# Learned estimates of DFT results for materials that may not exist (not first-principles results)

Nb6C5 on GaSb(001) by ML-r2SCAN with HSE06 band edges (remark: this method failed a lab check) => n-type Schottky barrier 0.33 eV
Si(111) with a CuAl$_2$ overlayer, with Zn segregation by ML-r2SCAN with HSE06 band edges (remark: this method failed a lab check) => n-type Schottky barrier 0.64 eV
Cd$_2$SeTe(001) with a MoB overlayer by ML-r2SCAN with HSE06 band edges (remark: this method failed a lab check) => n-type Schottky barrier 0.09 eV
Si(111) with a LaZn overlayer, with Mo segregation by ML-r2SCAN with HSE06 band edges (remark: this method failed a lab check) => n-type Schottky barrier 0.38 eV
H-terminated diamond(111) with a Hf$_5$Sn$_3$ overlayer by ML-r2SCAN with HSE06 band edges (remark: this method failed a lab check) => n-type Schottky barrier 4.84 eV
H-terminated diamond(100) with a PtIn$_2$ overlayer by ML-r2SCAN with HSE06 band edges (remark: this method failed a lab check) => n-type Schottky barrier 4.91 eV
GaAs(100) with a Nb$_2$AlC overlayer by ML-r2SCAN with HSE06 band edges (remark: this method failed a lab check) => n-type Schottky barrier 0.42 eV
InAlAs$_2$(110) with a MgPd overlayer by ML-r2SCAN with HSE06 band edges (remark: this method failed a lab check) => n-type Schottky barrier 0.50 eV
β-Ga$_2$O$_3$(001) with a LaB$_6$ overlayer by ML-r2SCAN with HSE06 band edges (remark: this method failed a lab check) => n-type Schottky barrier 0.01 eV
Au3Cu on O-terminated diamond(111) by ML-r2SCAN with HSE06 band edges (remark: this method failed a lab check) => n-type Schottky barrier 3.64 eV
PdCoO2 on diamond(111) by ML-r2SCAN with HSE06 band edges (remark: this method failed a lab check) => n-type Schottky barrier 3.70 eV
3C-SiC(110) with a Sc$_3$Si$_5$ overlayer by ML-r2SCAN with HSE06 band edges (remark: this method failed a lab check) => n-type Schottky barrier 0.46 eV
ScGa2 on Cd2SeTe(110) by ML-r2SCAN with HSE06 band edges (remark: this method failed a lab check) => n-type Schottky barrier -0.27 eV
AlGaAs$_2$(001) with a Zr$_5$Pb$_3$ overlayer by ML-r2SCAN with HSE06 band edges (remark: this method failed a lab check) => n-type Schottky barrier 0.75 eV
Si(110) with a Ti$_2$Cu$_3$ overlayer, with Au segregation by ML-r2SCAN with HSE06 band edges (remark: this method failed a lab check) => n-type Schottky barrier 0.43 eV
diamond(100) with a Hf$_3$Si$_2$ overlayer by ML-r2SCAN with HSE06 band edges (remark: this method failed a lab check) => n-type Schottky barrier 3.93 eV
Si(110) with a NbPt$_2$ overlayer, with B segregation by ML-r2SCAN with HSE06 band edges (remark: this method failed a lab check) => n-type Schottky barrier 0.76 eV
Ge(100) with a Pt$_3$Si overlayer by ML-r2SCAN with HSE06 band edges (remark: this method failed a lab check) => n-type Schottky barrier 0.67 eV
O-terminated diamond(100) with a ZrNi$_2$Ga overlayer by ML-r2SCAN with HSE06 band edges (remark: this method failed a lab check) => n-type Schottky barrier 3.33 eV
InAlP$_2$(001) with a PdCu$_3$ overlayer by ML-r2SCAN with HSE06 band edges (remark: this method failed a lab check) => n-type Schottky barrier 1.15 eV
GaN(000$\bar{1}$) with a TaPd$_2$ overlayer by ML-r2SCAN with HSE06 band edges (remark: this method failed a lab check) => n-type Schottky barrier 1.20 eV
β-Ga$_2$O$_3$(100) with a NbIr$_3$ overlayer by ML-r2SCAN with HSE06 band edges (remark: this method failed a lab check) => n-type Schottky barrier 0.71 eV
H-terminated diamond(111) with an YAg overlayer by ML-r2SCAN with HSE06 band edges (remark: this method failed a lab check) => n-type Schottky barrier 3.80 eV
3C-SiC(100) with an YCu$_2$ overlayer by ML-r2SCAN with HSE06 band edges (remark: this method failed a lab check) => n-type Schottky barrier 0.48 eV